Task: estimate the ML-r2SCAN+rVV10 result for NMoF₇ [#14].
Answer: mean electron effective mass 36 m_e

Task: estimate the ML-r²SCAN result for Y₆Zr₄In₅Cu₅S₂₀ [#2].
Answer: electronic permittivity 9.1